Rough figures, taken from calculations and perturbed at random

{"compound": "C", "space_group": "#227", "system": "H–B complex (H_i–B_C)", "method": "approximate DFT-HSE06", "binding energy (positive if they attract) (Fermi level at the valence band's top) [eV]": 2.74}
{"compound": "rhombohedral LaAlO3", "system": "Ca–Ca complex (CaLa–CaLa)", "method": "approximate DFT-HSE06", "binding energy (positive if they attract) (Ca_La(0) + Ca_La(+1) → Ca_La–Ca_La(+1)) [eV]": -0.11}